the interface of CdMgS (56.25% Cd) with AlGaAs (37.5% Al) on GaAs(001) was studied in ML-HSE06 with spin–orbit coupling (remark: this method failed a lab check), where its electron barrier from the first layer into the second equals 0.56 eV.
Hg0.0625Zn0.9375S0.875Se0.125/MgS on Zn0.4375Mg0.5625S(110) was studied in ML-HSE06 with spin–orbit coupling (remark: this method failed a lab check), where its electron barrier from the first layer into the second equals 0.73 eV.
Within ML-HSE06 with spin–orbit coupling, In0.125Al0.6875Ga0.1875N/In0.1875Al0.125Ga0.6875N on AlN(0001) (remark: this method failed a lab check) is found to have an electron barrier from the first layer into the second of -0.77 eV.
Within ML-HSE06 with spin–orbit coupling, the interface of In₀.₃₇₅Al₀.₃₇₅Ga₀.₂₅As₀.₆₂₅P₀.₃₇₅ with In₀.₂₅Al₀.₇₅As₀.₅₆₂₅Sb₀.₄₃₇₅ on In₀.₂₅Ga₀.₇₅As(001) (remark: this method failed a lab check) is found to have an electron barrier from the first layer into the second of 0.14 eV.
Within ML-HSE06 with spin–orbit coupling, the interface of AlAs₀.₁₂₅P₀.₇₅Sb₀.₁₂₅ with SiGe (84.375% Ge) on Ge(001) (remark: this method failed a lab check) is found to have an electron barrier from the first layer into the second of 0.35 eV.
the interface of Zn₀.₈₁₂₅Hg₀.₁₈₇₅Se₀.₀₆₂₅Te₀.₉₃₇₅ with Hg₀.₀₆₂₅Zn₀.₃₇₅Mg₀.₅₆₂₅Se₀.₈₁₂₅S₀.₁₈₇₅ on ZnTe(110) was studied in ML-HSE06 with spin–orbit coupling (remark: this method failed a lab check), where its electron barrier from the first layer into the second equals -0.43 eV.
the interface of InGaAs (93.75% In) with ZnCdTe (75% Zn) on InP(001) was studied in ML-HSE06 with spin–orbit coupling (remark: this method failed a lab check), where its electron barrier from the first layer into the second equals 1.39 eV.
Within ML-HSE06 with spin–orbit coupling, the interface of Al₀.₈₇₅Ga₀.₁₂₅As₀.₀₆₂₅Sb₀.₉₃₇₅ with zinc telluride on ZnTe(001) (remark: this method failed a lab check) is found to have an electron barrier from the first layer into the second of 0.12 eV.
GaAs0.125P0.875/In0.5Al0.5P on GaAs(001) was studied in ML-HSE06 with spin–orbit coupling (remark: this method failed a lab check), where its electron barrier from the first layer into the second equals 0.05 eV.
the interface of AlAsSb (25% Sb) with InAlP (81.25% In) on GaAs(001) was studied in ML-HSE06 with spin–orbit coupling (remark: this method failed a lab check), where its electron barrier from the first layer into the second equals 0.02 eV.
Within ML-HSE06 with spin–orbit coupling, the interface of SiGe (71.875% Ge) with SiGe (25% Ge) on Si(110) (remark: this method failed a lab check) is found to have an electron barrier from the first layer into the second of -0.06 eV.
Within ML-HSE06 with spin–orbit coupling, the interface of InAlSb (62.5% In) with In₀.₆₂₅Al₀.₁₂₅Ga₀.₂₅As on In₀.₃₇₅Ga₀.₆₂₅Sb(001) (remark: this method failed a lab check) is found to have an electron barrier from the first layer into the second of -1.05 eV.
Hg0.625Cd0.375Se0.125Te0.875/MgSe0.4375Te0.5625 on CdSe0.625Te0.375(110) was studied in ML-HSE06 with spin–orbit coupling (remark: this method failed a lab check), where its electron barrier from the first layer into the second equals 1.38 eV.
the interface of SiGe (37.5% Ge) with SiGe (6.25% Ge) on Si(001) was studied in ML-HSE06 with spin–orbit coupling (remark: this method failed a lab check), where its electron barrier from the first layer into the second equals -0.11 eV.
the interface of germanium with In₀.₃₁₂₅Al₀.₆₈₇₅As₀.₃₇₅P₀.₆₂₅ on GaAs(001) was studied in ML-HSE06 with spin–orbit coupling (remark: this method failed a lab check), where its electron barrier from the first layer into the second equals 0.05 eV.
Within ML-HSE06 with spin–orbit coupling, the interface of InGaAs (56.25% In) with In₀.₄₃₇₅Ga₀.₅₆₂₅As₀.₇₅Sb₀.₂₅ on InP(110) (remark: this method failed a lab check) is found to have an electron barrier from the first layer into the second of 0.15 eV.
Within ML-HSE06 with spin–orbit coupling, the interface of InGaAs (62.5% In) with Al₀.₄₃₇₅Ga₀.₅₆₂₅As₀.₉₃₇₅Sb₀.₀₆₂₅ on GaAs(001) (remark: this method failed a lab check) is found to have an electron barrier from the first layer into the second of 0.82 eV.
Within ML-HSE06 with spin–orbit coupling, the interface of germanium with MgS₀.₈₁₂₅Se₀.₁₂₅Te₀.₀₆₂₅ on InP(001) (remark: this method failed a lab check) is found to have an electron barrier from the first layer into the second of 0.82 eV.
Within ML-HSE06 with spin–orbit coupling, the interface of In₀.₁₈₇₅Al₀.₁₂₅Ga₀.₆₈₇₅As₀.₁₂₅P₀.₈₇₅ with ZnMgSe (43.75% Zn) on InP(110) (remark: this method failed a lab check) is found to have an electron barrier from the first layer into the second of 0.34 eV.
the interface of In₀.₅Al₀.₁₈₇₅Ga₀.₃₁₂₅As with InAlAs (87.5% In) on In₀.₆₂₅Al₀.₃₇₅As(001) was studied in ML-HSE06 with spin–orbit coupling (remark: this method failed a lab check), where its electron barrier from the first layer into the second equals -0.16 eV.
the interface of In₀.₂₅Ga₀.₇₅As₀.₇₅Sb₀.₂₅ with InAlAs (50% In) on GaSb(110) was studied in ML-HSE06 with spin–orbit coupling (remark: this method failed a lab check), where its electron barrier from the first layer into the second equals 0.38 eV.
Within ML-HSE06 with spin–orbit coupling, Al0.1875Ga0.8125N/Mg0.3125Zn0.6875O on GaN(0001) (remark: this method failed a lab check) is found to have an electron barrier from the first layer into the second of -0.17 eV.
the interface of Al₀.₄₃₇₅Ga₀.₅₆₂₅P₀.₆₈₇₅Sb₀.₃₁₂₅ with indium phosphide on GaAs(110) was studied in ML-HSE06 with spin–orbit coupling (remark: this method failed a lab check), where its electron barrier from the first layer into the second equals -0.31 eV.
Within ML-HSE06 with spin–orbit coupling, the interface of germanium with Si₀.₄₀₆₂₅Ge₀.₅₃₁₂₅Sn₀.₀₆₂₅ on Si₀.₅Ge₀.₅(110) (remark: this method failed a lab check) is found to have an electron barrier from the first layer into the second of -0.14 eV.
the interface of In₀.₄₃₇₅Al₀.₅₆₂₅As₀.₂₅Sb₀.₇₅ with AlGaSb (75% Al) on InP(110) was studied in ML-HSE06 with spin–orbit coupling (remark: this method failed a lab check), where its electron barrier from the first layer into the second equals 0.03 eV.
Within ML-HSE06 with spin–orbit coupling, the interface of MgSeTe (18.75% Te) with zinc telluride on GaSb(001) (remark: this method failed a lab check) is found to have an electron barrier from the first layer into the second of 0.26 eV.
Within ML-HSE06 with spin–orbit coupling, the interface of In₀.₆₂₅Ga₀.₃₇₅As₀.₉₃₇₅P₀.₀₆₂₅ with In₀.₀₆₂₅Al₀.₉₃₇₅As₀.₁₈₇₅P₀.₈₁₂₅ on Si₀.₇₅Ge₀.₂₅(001) (remark: this method failed a lab check) is found to have an electron barrier from the first layer into the second of 0.22 eV.
the interface of InGaAs (12.5% In) with SiGe (25% Ge) on GaAs(110) was studied in ML-HSE06 with spin–orbit coupling (remark: this method failed a lab check), where its electron barrier from the first layer into the second equals -0.16 eV.
Within ML-HSE06 with spin–orbit coupling, the interface of InAsSb (12.5% Sb) with Cd₀.₁₈₇₅Mg₀.₈₁₂₅S₀.₅₆₂₅Se₀.₄₃₇₅ on InAs(110) (remark: this method failed a lab check) is found to have an electron barrier from the first layer into the second of 0.89 eV.
the interface of MgSSe (50% Se) with In₀.₃₇₅Al₀.₆₂₅As₀.₅Sb₀.₅ on ZnSe(001) was studied in ML-HSE06 with spin–orbit coupling (remark: this method failed a lab check), where its electron barrier from the first layer into the second equals -0.20 eV.
Within ML-HSE06 with spin–orbit coupling, the interface of Al₀.₀₆₂₅Ga₀.₉₃₇₅As₀.₁₈₇₅Sb₀.₈₁₂₅ with GaAsP (43.75% P) on GaSb(001) (remark: this method failed a lab check) is found to have an electron barrier from the first layer into the second of -0.34 eV.
Within ML-HSE06 with spin–orbit coupling, the interface of SiGe (96.875% Ge) with SiGe (34.375% Ge) on In₀.₁₂₅Ga₀.₈₇₅As(110) (remark: this method failed a lab check) is found to have an electron barrier from the first layer into the second of -0.16 eV.